Estimates, from a fitted model

ML-estimated band-gap energy [electron volts]:
Cs3Zr2AsSe11, 1.6
Ho₂SO₁.₅Se₀.₅, 3.6
Gd₂FeRhO₆, 1.5
Re₃O₄Cl, 2.1
Mg₀.₈Cd₀.₂Te, 2.8
Y₀.₈Eu₀.₂ZnOSe, 2.3
LaTm3Se0.48S5.52, 2.3
SiBe₂As₄Ge, 1.5
Rb₀.₀₈Na₁.₉₂CaC₂, 1.9
Dy₂HfTe₅, 0.28
CuGa₀.₇In₀.₃SSe (I4̄2d, #122), 1.7
Tl2.7K0.3SmSb2S8 (C2/c), 1.6
Se₀.₆₇Te₀.₃₃, 1.2
Pb0.91Sn0.09Se (Fm-3m), 0.12
Na₂TeCl₆, 2.7
Rb₃AlP₂ (C2/c, #15), 1.6
FeBi₂S₄Cl, 0.80
ErBiS₂I₂, 1.6
Rb₂NaLuCl₆, 7.1
Ge2I4BrCl3, 2.9
ZnGaCr0.95Co0.05O4, 3.3
V₀.₉₃Cr₀.₀₇O₂, 0.8
Ca₃Ti₄Se₁₁, 0.42
Ga2Ag2Te3Se (C2), 1.3